Si1−xGex (x = 0.8125)/Si1−xGex (x = 0.15625) interface, pseudomorphic on GaAs(001) by ML-HSE06 with spin–orbit coupling (remark: this method failed a lab check) → hole barrier from the first layer into the second 0.36 eV
LuRhB2O6 (R-3m) by ML-r2SCAN, quasi-harmonic to first order → mean linear thermal expansion at 300 K by r2SCAN 3.2 10⁻⁶/K
La3CuAu2Al3 (11-20) (P-62m) by ML-r²SCAN → surface energy 1.09 J/m2
Bi2Zn3Ga (20-25) (R-3m) by ML-GGA-PBEsol → work function 4.21 eV
SrCF (001) (C2/m), from the bulk band edges by ML-HSE → ionization energy 6.25 eV
NaFeN (P6_3mc) by ML-HSE → electronic permittivity 7.22
TaMoCN (011) (Imm2) by ML-r²SCAN → work function 4.42 eV
CaLaCrTiO6 (Cm) by ML-r2SCAN+U (remark: without LO-TO splitting) → top optical phonon 783 cm-1
Fm-3m SrTe(100) on P-3m1 ZrO2(0001) by ML-r2SCAN+rVV10 with HSE06 band edges → valence offset (film less substrate) 3.81 eV
Ag2TlInF6 (R3) by ML-r²SCAN → mean electron mass 0.89 m_e
Y–Hf–Zr–Ta–O glass (15.5 at.% Y, 9.5 at.% Hf, 6.7 at.% Zr, 3.5 at.% Ta and 64.7 at.% O) by ML-r2SCAN+rVV10 (remark: a learned potential made the glass) → density 6.80 g/cm³
BiGa3O6 (0001) (P6_3/mmc) by ML-r2SCAN+rVV10 → ionization energy 4.99 eV
crystalline OsRh/a-HfO2 stack by ML-r²SCAN (remark: a learned potential made the glass) → unrelaxed work of separation 1.52 J/m²
Fm-3m NbN(100) on P63/mmc Os(0001) by ML-r2SCAN+rVV10 (remark: this method failed a lab check) → work of separation 3.58 J/m²
SbTeSe glass (atomic ratio Sb:Te:Se = 54:22:24) by ML-r2SCAN+rVV10 (remark: a learned potential made the glass) → density 5.75 g/cm³
HfNbGaCo2Ge (P-3m1) by ML-GGA-PBEsol → shear modulus 83 GPa